All values below are estimates from a machine-learned model of what the named method would give, not calculations or measurements. Some random noise has been added.

The interstitial detachment energy (cost of moving the added interstitial far from the cluster, all species neutral) that ML-estimated HSE assigns to the defect in diamond-cubic Ge (Fd-3m) made by adding O at an interstitial site to the vacancy-centred B2V cluster is about 3.52 eV.
The ML-estimated HSE data give the binding energy of the complex for neutral pair from neutral constituents (energy released on pairing) for the gold-selenium pair (Au_Si–Se_Si) in Si as about 1.8 eV.
At the ML-estimated HSE level, the pairing energy for neutral pair from neutral constituents (positive if bound) for a Cd–Pd defect pair (Cd_Ge–Pd_i) in diamond-cubic Ge (Fd-3m) is 1.4 eV.
The entry for La on Ge's site next to interstitial Na in diamond-cubic Ge (Fd-3m) records the ML-estimated HSE binding energy of the complex for neutral defects (> 0 is attractive) as 1.6 eV.
When a complex of a vacancy on the Ge sublattice and substitutional Sc on the Si site (VGe–ScSi) in zinc-blende GeSi (compositionally ordered alloy) is treated with ML-estimated HSE, the binding energy (positive if they attract) (between neutral defects) is 2.29 eV.
Turning to the (C_{Ge} + Ta_{Ge}) complex in α-Ge, the ML-estimated HSE pairing energy for neutral defects (positive means attraction) amounts to 1.6 eV.
According to ML-estimated HSE, the association energy (energy cost of separating the pair) for neutral defects for the complex formed by Be at a substitutional site and a Nb interstitial in Si equals about 2.3 eV.
The ML-estimated HSE data give the E_bind (isolated defects minus complex) for neutral defects for interstitial Al next to interstitial Sc in diamond cubic Si (Fd-3m) as 1.4 eV.
When a V_{Si}-Se_{Si} pair in zinc blende Si₀.₅Ge₀.₅ (ordered alloy) is treated with ML-estimated HSE, the E_bind (energy released on pairing) for neutral pair from neutral constituents is 2.26 eV.
The ML-estimated HSE full dissociation energy (cost of separating the cluster into a vacancy and individual dopants, all neutral) for a vacant site bordered by three Be and one Mg in substitutional positions in Ge is about 2.7 eV.
The ML-estimated HSE value of the stepwise interstitial binding energy for interstitial Fe attached to a vacancy whose nearest neighbours include three Sn in diamond cubic silicon (#227) (remark: all defects neutral) is 1.8 eV.
Within ML-estimated HSE, the binding energy of the complex for neutral defects (energy released on pairing) for Cu in an interstitial position next to C replacing Si in zinc blende Si0.5Ge0.5 (an ordered alloy) comes to 0.04 eV.
Turning to one Cr atom in an interstitial position trapped by the Mg4V cluster in α-Ge (remark: all defects neutral), the ML-estimated HSE stepwise interstitial binding energy amounts to about 2.04 eV.
With exchange and correlation described by ML-estimated HSE, the attachment energy (one extra neutral interstitial joining a neutral cluster, positive if bound) for a single InV defect in silicon-I with an interstitial S atom attached is 4.46 eV.
